Machine-learning estimates, not calculations

* fcc Pt (100) deposited on TiO2 (112) [I41/amd]: ML-predicted r2SCAN+rVV10 (remark: this method failed a lab check: work of separation) work of separation W_sep 1.16 J/m^2
* ε-ZnO2H2 (001) deposited on tetragonal Ba2HfS4 (001): ML-predicted r2SCAN+rVV10 work of separation W_sep 1.27 J/m^2
* tetragonal V3B2 (100) deposited on orthorhombic BaSiN2 (010): ML-predicted r2SCAN+rVV10 (remark: this method failed a lab check: work of separation) work of separation W_sep 0.78 J/m^2
* Be (0001) bonded to Ta-terminated Ta2N (0001): ML-predicted r2SCAN+rVV10 (remark: this method has passed no lab check, and failed one on pairs that react) work of separation W_sep 4.69 J/m^2